Q: What does ML-DFT (PBEsol) give for Nb3 S2 [I4/mmm]?
A: The resistivity ρ at 300 K is 25.0 μΩ-cm.

Task: estimate the ML-DFT (PBEsol) result for Na3 P1 Sr1 [P4/nmm].
Answer: resistivity ρ at 300 K 12.7 μΩ-cm

Q: What does ML-r2SCAN meta-GGA give for Nb1 Ti1 [P6_3/mmc]?
A: The resistivity ρ at 300 K is 62 μΩ-cm.

Q: What does ML-r2SCAN meta-GGA give for Cu2 Mg1 Y2 [Immm]?
A: The resistivity ρ at 300 K is 41.8 μΩ-cm.

Task: estimate the ML-DFT (PBEsol) result for TiIr2Zn [Fm-3m].
Answer: resistivity ρ at 300 K 10.6 μΩ-cm

Task: estimate the ML-r2SCAN meta-GGA result for Er2 Ga1 Si2 [Immm].
Answer: resistivity ρ at 300 K 26.7 μΩ-cm

Task: estimate the ML-r2SCAN meta-GGA result for As2 Au2 Er1 [I4/mmm].
Answer: resistivity ρ at 300 K 50 μΩ-cm

Q: What does ML-r2SCAN meta-GGA give for In7SnBi6S2 [I-42m]?
A: The resistivity ρ at 300 K is 110 μΩ-cm.